Machine-learning estimates, not calculations

Q: What does ML-HSE06 give for a nearest-neighbor pair of a N atom at an interstitial site and Ga in place of one Al atom in α-Al2O3?
A: The binding energy for all-neutral constituents is 0.05 eV.

Q: What does estimated HSE06 give for barium at a hafnium site paired with an oxygen interstitial in monoclinic HfO2 [P21/c]?
A: The energy gain upon Ba_Hf(0) + O_i(0) → Ba_Hf–O_i(0) is 1.6 eV.

Q: What does ML-HSE06 give for molybdenum at a gallium site paired with substitutional titanium on the gallium sublattice in β-Ga2O3?
A: The pair binding energy for a Fermi level at the host's own trapped hole's level is -1 eV.

Q: What does ML-estimated HSE06 give for an interstitial Be atom and the Fe interstitial side by side in wurtzite GaN [P63mc]?
A: The binding energy for E_F pinned at the conduction band's bottom is 0.6 eV.

Task: estimate the ML-predicted HSE06 result for a nearest-neighbor pair of Pd substituting for Si and B in place of one Si atom in silicon.
Answer: binding energy (positive if they attract) (B_Si(-1) + Pd_Si(+1) → B_Si–Pd_Si(0)) 0.45 eV

Task: estimate the estimated HSE06 result for the V_C defect in the first coordination shell of one F atom in an interstitial position in beta-SiC.
Answer: binding energy of the complex formed via v_C(+2) + F_i(+1) → v_C–F_i(+3) 1.66 eV

Task: estimate the ML-predicted HSE06 result for an interstitial Li atom as a nearest neighbour of a single O interstitial in α-quartz SiO2.
Answer: stabilization energy of the pair in Li_i(+1) + O_i(-2) → Li_i–O_i(-1) 3.05 eV